Estimates for ideal, clean interfaces

[surrogate r²SCAN+rVV10] Pm-3m YAg(100) on Pna21 CdP2(100) (remark: this method failed a lab check: work of separation): work per unit area to separate the interface into two free surfaces = 1.95 J m-2